Surrogate-model predictions for known or invented materials (not calculations):

With ML-r2SCAN+rVV10, we obtain for Ni6GaP3 (Pmm2) an estimated band gap of 0.0 eV.

With ML-DFT-r2SCAN, we obtain for HfTi<sub>2</sub>C<sub>2</sub> (P2<sub>1</sub>) a plasma frequency of 3.2 eV.

Calculations on TiAl<sub>3</sub> on top of SiGe(100) with ML-DFT-r2SCAN yield an interface energy of 1.0 J/m².

Calculations on a Cl dopant on an O site in ZnGeO<sub>3</sub> (C2/c) with ML-r2SCAN with HSE06 band edges (remark: further charges may be stable) yield a transition level above valence band (+1/0) of 3.7 eV.

Calculations on CaTaO<sub>2</sub>N (Pm) with ML-HSE06 with spin-orbit coupling where it matters, over all directions yield an electron effective mass of 0.6 electron masses.

With ML-r2SCAN+rVV10, we obtain for the Ba<sub>2</sub>(HCl<sub>2</sub>)(PCl<sub>6</sub>)Cl<sub>2</sub> (111) surface (P-1) (from the bulk band edges) an ionization energy of 7.2 eV.

With ML-DFT-r2SCAN, we obtain for PdZn6Au (P-6m2) a formation energy of -0.2 eV per atom.

With ML-DFT-r2SCAN, we obtain for paired F-on-V and V-on-F antisites in V<sub>5</sub>F (Cmmm) (charge: 0) an energy to exchange two nearby atoms of 1.8 eV.